Estimated by a model fitted to DFT

{"formula": "film of cubic YZn(110) on hexagonal Nb3Se4(10-10)", "xc": "ML-predicted r2SCAN+rVV10", "work of separation [J/m²]": 2}
{"formula": "film of bcc Nb(110) on cubic PbSe(100)", "xc": "ML-predicted r2SCAN+rVV10", "remark": "this method failed a lab check: work of separation", "work of separation [J/m²]": 2.4}
{"formula": "film of cubic Ca(100) on hexagonal Pt2Si3(10-10)", "xc": "ML-predicted r2SCAN+rVV10", "work of separation [J/m²]": 2.6}
{"formula": "film of β-W(110) on monoclinic ScTaO4(110)", "xc": "ML-predicted r2SCAN+rVV10", "remark": "this method failed a lab check: work of separation", "work of separation [J/m²]": 2.2}
{"formula": "film of bcc Ra(100) on half-Heusler TaRuSb(110)", "xc": "ML-predicted r2SCAN+rVV10", "remark": "this method failed a lab check: work of separation", "work of separation [J/m²]": 1.3}
{"formula": "film of AlB2-type YSi2(10-11) on rhombohedral RbLuS2(0001)", "xc": "ML-predicted r2SCAN+rVV10", "remark": "this method failed a lab check: work of separation", "work of separation [J/m²]": 0.3}
{"formula": "I4/mcm V5Si3(101) on Pm-3m SrMg(110)", "xc": "ML-predicted r2SCAN+rVV10", "work of separation [J/m²]": 2.2}
{"formula": "P-421c Pd4S(001) on P63/m Ti3Se4(10-10)", "xc": "ML-predicted r2SCAN+rVV10", "work of separation [J/m²]": 2.4}
{"formula": "film of hexagonal ZrNi3(10-10) on orthorhombic TaNi3(010)", "xc": "ML-predicted r2SCAN+rVV10", "work of separation [J/m²]": 4.6}
{"formula": "film of hexagonal Dy(10-11) on orthorhombic ZnGeN2(100)", "xc": "ML-predicted r2SCAN+rVV10", "remark": "this method failed a lab check: work of separation", "work of separation [J/m²]": 3.2}
{"formula": "film of L12 NbRh3(100) on orthorhombic ZrGeTe4(010)", "xc": "ML-predicted r2SCAN+rVV10", "remark": "this method failed a lab check: work of separation", "work of separation [J/m²]": 2.5}
{"formula": "film of fcc Pd(100) on hexagonal Al5C3N(0001)", "xc": "ML-predicted r2SCAN+rVV10", "remark": "this method failed a lab check: work of separation", "work of separation [J/m²]": 2.7}
{"formula": "film of tetragonal Pt3Ge(112) on orthorhombic ScGe2(010)", "xc": "ML-predicted r2SCAN+rVV10", "work of separation [J/m²]": 3.3}
{"formula": "film of pyrochlore Bi2Ir2O7(111) on rhombohedral Sb2Te2Se(0001)", "xc": "ML-predicted r2SCAN+rVV10", "remark": "this method failed a lab check: work of separation", "work of separation [J/m²]": 0.8}
{"formula": "film of cubic Co2MnSi(110) on cubic Li2S(110)", "xc": "ML-predicted r2SCAN+rVV10", "remark": "this method failed a lab check: work of separation", "work of separation [J/m²]": 1.3}
{"formula": "Ni(001)/CaZrO3(001)", "xc": "ML-predicted r2SCAN+rVV10", "remark": "this method failed a lab check: a work of adhesion's change between two substrates", "work of separation [J/m²]": 1.7}